Estimated by a model fitted to DFT

Crystal, Method, Remark, W_sep [J/m^2]
TiGe2(010) on Si2N2O(010), ML-estimated r2SCAN+rVV10, this method failed a lab check: work of separation, 1.93
Pb(001)/SrMoO4(001), ML-estimated r2SCAN+rVV10, this method failed a lab check: a work of adhesion's change between two substrates, 0.32
cubic CuI(110) on Sr3SiO(100), ML-estimated r2SCAN+rVV10, -, 0.64
YH2(110) on InAs(110), ML-estimated r2SCAN+rVV10, this method failed a lab check: work of separation, 1.24
TiSb2(110) on ScSb(100), ML-estimated r2SCAN+rVV10, -, 1.1
P4/mmm FeNi(101) on Fd-3m HfMo2(110), ML-estimated r2SCAN+rVV10, -, 4.2
WSi2(001) on Hf2N2S(0001), ML-estimated r2SCAN+rVV10, this method failed a lab check: work of separation, 2.21
Y(0001) on TaN(110) (rock salt structure), ML-estimated r2SCAN+rVV10, "this method has passed no lab check, and failed one on pairs that react", 3.92
Fm-3m Rh(111) on I4/m Nb5Te4(110), ML-estimated r2SCAN+rVV10, -, 2.48
P-3m1 NiTe2(0001) on P63mc AlN(10-10), ML-estimated r2SCAN+rVV10, this method failed a lab check: work of separation, 0.73
Pd(110) on PrHg(100), ML-estimated r2SCAN+rVV10, -, 4.62
Pm-3m FeNi3(111) on P63/mcm Ta5N6(0001), ML-estimated r2SCAN+rVV10, -, 3.02
Ga2Te5(100) on AgScSe2(10-10), ML-estimated r2SCAN+rVV10, -, 0.29
Ni(110) on NbGe2(0001), ML-estimated r2SCAN+rVV10, -, 4.21
Cu2O(111) on CaSnF6(11-20), ML-estimated r2SCAN+rVV10, -, 0.89
BiF3(101) on Li3P(0001), ML-estimated r2SCAN+rVV10, -, 1.42
Fm-3m Th(100) on Cmc21 Si2N2O(010), ML-estimated r2SCAN+rVV10, this method failed a lab check: work of separation, 2.5
Pm-3n V3Sn(100) on Pm-3m SrTl(111), ML-estimated r2SCAN+rVV10, -, 1.94
ScPt3(111) on Bi2Te2Se(0001), ML-estimated r2SCAN+rVV10, this method failed a lab check: work of separation, 1.32
PtS(101) on Zr3GeO8(001), ML-estimated r2SCAN+rVV10, -, 0.9
Pt2Ge(10-10) on Zn(0001), ML-estimated r2SCAN+rVV10, -, 2.48
HfSiS(001) on ZnV2O6(10-1), ML-estimated r2SCAN+rVV10, this method failed a lab check: work of separation, 0.37
Ni2Si(101) on Al(110), ML-estimated r2SCAN+rVV10, -, 3.11
Ni3S2(10-11) on Sc2Te3(001), ML-estimated r2SCAN+rVV10, this method failed a lab check: work of separation, 0.83
I4/mmm SrGa4(103) on Pm-3m LaMg(100), ML-estimated r2SCAN+rVV10, -, 1.93
RbSmO2(0001) on Bi2O2Te(101), ML-estimated r2SCAN+rVV10, -, 0.37
ZrGe2(010) on cubic CdS(100), ML-estimated r2SCAN+rVV10, this method failed a lab check: work of separation, 1.85
C2/m TaSb2(10-1) on Pmmm KAuO2(001), ML-estimated r2SCAN+rVV10, this method failed a lab check: work of separation, 0.38
Ni3P(110) on KSnAs(10-10), ML-estimated r2SCAN+rVV10, this method failed a lab check: work of separation, 1.29
Sr(001)/Nb-terminated NbB2(0001), ML-estimated r2SCAN+rVV10, "this method has passed no lab check, and failed one on pairs that react", 1.72
Bi4Se3(0001) on WS2(0001), ML-estimated r2SCAN+rVV10, this method failed a lab check: work of separation, 0.33
ThGe(100) on ScS(100), ML-estimated r2SCAN+rVV10, -, 1.04